Estimates, from a fitted model

ML-estimated Young's modulus [GPa]:
Nb0.8Ti0.2B2: 553
Ta7Co6: 270
HfC0.19N0.81: 424
GaSi5Ni4: 182
HfO7V1.95Zr0.05 (Pa-3, cubic): 82
Na12Ge4B6Te9S14: 28.6
Zr0.1Nb0.9C: 478
Mo0.9Hf0.1: 298
CoVNb (Im-3m, cubic): 203
Cr2FeSr8N8: 87
Mo4Ru2Al7MgY6: 137
Nd0.87Gd0.13AlO3 (Pnma, orthorhombic): 290
PtPd2: 158
VNbTiTaHfAs5: 209
YGePt (Pnma, orthorhombic): 149
Nb0.5Ta0.5Si2: 363
Zr4TiON4: 337
Ir5Eu (P6/mmm, hexagonal): 267
Ni4Sb5.47Sn6.53 (Im-3, cubic): 110
HSbSN: 37.4
Cr3GaV2: 205
Zr0.9Hf0.1C0.94: 402
BaGd2Al2O7: 227
SnTa2N: 192
Mg3Ir2: 117
Pd0.7Cr0.3: 183
C2/c V1.86P0.14O5: 106
P6/mmm Ti0.7Zr0.3B2: 556
Dy4Si5O16: 166
Al0.72Pt3.28 (Pm-3m, cubic): 217
Fe0.983Ni2.007Mn0.0072Ta0.0018: 209
Nb10B: 148